A fitted model's guesses for possibly hypothetical materials (not simulated directly).

crystalline MoW on amorphous ZrO2 was studied in ML-DFT (r2SCAN) (remark: a learned potential made the glass; this method failed a lab check), where its effective work function equals 3.98 eV.
AgSr on amorphous ZrO2 was studied in ML-DFT (r2SCAN) (remark: a learned potential made the glass; this method failed a lab check), where its effective work function equals 3.54 eV.
a-Al<sub>2</sub>O<sub>3</sub> covered by Ta<sub>3</sub>Ca, with 7 interfacial O atoms per nm² was studied in ML-DFT (r2SCAN) (remark: a learned potential made the glass; this method failed a lab check), where its effective work function equals 3.24 eV.
crystalline Ru3Ir on amorphous HfO2 with 2 O/nm² between them was studied in ML-DFT (r2SCAN) (remark: a learned potential made the glass; this method failed a lab check), where its effective work function equals 4.92 eV.
Within ML-DFT (r2SCAN), a-HfO<sub>2</sub> covered by Mg<sub>3</sub>Ti (remark: a learned potential made the glass; this method failed a lab check) is found to have an effective work function of 3.30 eV.
a-HfO<sub>2</sub> covered by Re<sub>3</sub>Si was studied in ML-DFT (r2SCAN) (remark: a learned potential made the glass; this method failed a lab check), where its effective work function equals 4.14 eV.
a-ZrO<sub>2</sub> covered by CrBe was studied in ML-DFT (r2SCAN) (remark: a learned potential made the glass; this method failed a lab check), where its effective work function equals 3.96 eV.
Ni3Si on amorphous HfO2 with 2 O/nm² between them was studied in ML-DFT (r2SCAN) (remark: a learned potential made the glass; this method failed a lab check), where its effective work function equals 4.61 eV.